# Properties predicted by machine learning for real and hypothetical materials

When tin rhodium silicide (Sn₈Rh₂Si) (C2/m) is calculated with ML-r²SCAN, the elastic constant (C66) is 34.8 GPa.
We ran ML-r²SCAN on gold scandium oxide (Au₂ScO₄) (C2/c) (300 K) and found that its isochoric heat capacity is 2.70 MJ/(m³ K).